ML-r2SCAN and r2SCAN+rVV10 gives uranyl sulfate in C2/c, no. 15 a static dielectric constant of 7.3.
ML-r2SCAN+rVV10 gives monolayer PdSe$_2$ supported on Au (110) an unrelaxed interfacial cleavage energy of 1.00 J m-2.
ML-r2SCAN gives KV$_2$O$_5$ in I$\bar{4}$2m, no. 121 (at 300 K) a κ$_L$ (isotopically pure) of 1.59 W/mK.
ML-RPBE gives ditungsten boride(001) in I4/mcm, no. 140 a CO adsorption energy using the revised PBE functional of Hammer, Hansen and Nørskov of -2.21 eV.
ML-r2SCAN+rVV10 predicts that SrYAuS3 in C2/m has a formation energy from the elements of -1.81 eV per atom.
ML-r2SCAN+rVV10 gives C$_{16}$H$_{11}$FS$_4$ in P$\bar{1}$, no. 2 an effective mass of holes of 5.6 m₀.
ML-HSE06 predicts that La2SbF3 in P213 has a high-frequency relative permittivity of 7.03.
ML-r2SCAN predicts that Si$_{0.81}$Y$_{0.19}$O$_{1.69}$N$_{0.15}$ glass (remark: a learned potential made the glass) has a ΔE$_{form}$ of -2.88 eV per atom.
ML-r2SCAN+rVV10 gives Tl (0001) on Sc$_2$Si$_2$O$_7$ (111) (remark: this method failed a lab check) a work of separation (WoS) of 0.40 J m-2.
ML-r2SCAN predicts that SrAgP$_3$O$_9$ in P2$_1$2$_1$2$_1$, no. 19 has an effective mass of holes of 17.9 m₀.
ML-r2SCAN+rVV10 with HSE06 band edges predicts that a Cmcm BaPd (010) contact to P4$_2$/n Ag$_4$SiO$_4$ (101) (remark: this method failed a lab check) has a Schottky barrier height for electrons of 0.33 eV.
ML-r2SCAN gives Ag$_3$Cr in contact with HfO$_2$ (remark: a learned potential made the glass; this method failed a lab check) an effective metal work function of 3.97 eV.
ML-RPBE gives Mn$_2$Pd$_5$Cu(001) in I4/mmm, no. 139 an adsorption energy of atomic oxygen at the GGA-RPBE level of 0.82 eV.
ML-r2SCAN predicts that Ni on InAlP$_2$ (110) has a γ$_{int}$ of 0.09 J m-2.
ML-PBEsol+U gives Ti$_2$MnNi$_3$O$_8$ in P2$_1$/c, no. 14 a high-frequency relative permittivity of 6.21.
ML-r2SCAN gives Sr$_3$Al$_3$N$_5$ in P$\bar{1}$, no. 2 a high-frequency relative permittivity of 4.87.
ML-r2SCAN with HSE06's shift predicts that ZrO$_2$/Al$_2$O$_3$-doped HfO$_2$ glass (12.8 mol% ZrO$_2$ and 6.4 mol% Al$_2$O$_3$) (remark: a learned potential made the glass; this method failed a lab check) has a predicted Tauc gap energy E$_T$ of 5.41 eV.
ML-r2SCAN+rVV10 with HSE06 band edges predicts that Fm-3m ScN(100) on R-3c NaNO3(0001) has a barrier height for holes going from the film to the substrate of 4.02 eV.
ML-vdW-DF3-opt2 predicts that Ba$_4$Te$_3$ in R$\bar{3}$m, no. 166 has a formation energy from the elements of -1.56 eV per atom.
ML-r2SCAN gives HfSi$_2$ on Cd$_2$SeTe (001) a γ$_{int}$ of -0.09 J m-2.
ML-r2SCAN+U gives MgNiRhO$_4$ in Imma, no. 74 a shear modulus G of 57 GPa.
ML-r2SCAN+rVV10 gives a film of C2/m Sr$_2$Ru$_3$O$_{10}$ (100) on P4/ncc Sr$_3$SiO$_5$ (101) (remark: this method failed a lab check) a work of interfacial separation of 1.29 J m-2.
ML-r2SCAN, quasi-harmonic to first order predicts that Th$_2$SnO$_3$ in P$\bar{6}$2m, no. 189 has a mean linear thermal expansion coefficient at 300 K from r2SCAN of 9.8 ppm/°C.
ML-r2SCAN gives Ba$_2$Sc$_2$Mg$_{15}$ in P$\bar{6}$m2, no. 187 a shear modulus G of 18.1 GPa.
ML-r2SCAN gives a neutral Ba vacancy in BaPt6Ga12 in R-3m (Ba-rich) a formation energy of 3.05 eV.
ML-r2SCAN predicts that ReRh$_3$Si$_4$ in R3, no. 146 has a formation energy from the elements of -0.60 eV per atom.
ML-r2SCAN gives Ca$_2$Rh$_2$In in Immm, no. 71 a predicted band gap E$_g$ of 0.00 eV.
ML-HSE06 predicts that MnSb$_2$Ir$_2$Cl$_2$O$_6$ in P2$_1$2$_1$2$_1$, no. 19 has a high-frequency relative permittivity of 5.17.
ML-r2SCAN+rVV10 with HSE06 band edges predicts that Al$_3$Sc (111) on BaSO$_4$ (100) has a Schottky barrier height for electrons of 2.65 eV.
ML-r2SCAN with HSE06's shift gives Nb$_2$O$_5$/Al$_2$O$_3$/La$_2$O$_3$-doped HfO$_2$ glass (9.6 mol% Nb$_2$O$_5$, 6.6 mol% Al$_2$O$_3$ and 3.6 mol% La$_2$O$_3$) (remark: a learned potential made the glass; this method failed a lab check) a predicted Tauc gap energy E$_T$ of 4.47 eV.
ML-r2SCAN+rVV10 predicts that Zn (0001) on Nb$_2$C (0001) (remark: this method failed a lab check) has a work of separation (WoS) of 3.44 J m-2.
ML-r2SCAN+U predicts that the neutral point defect V$_{Fe}$ in YFeSe$_3$ in Pnma, no. 62 (Fe-rich) has a formation energy of 1.54 eV.